Crystal; Space group; Theory; IP [eV]
orthorhombic O7 Sc3 Ta1 (100); No. 20; ML-DFT (PBEsol); 5.98
monoclinic Cr2 O7 Sr2 (113); No. 12; ML-DFT (r2SCAN); 4.31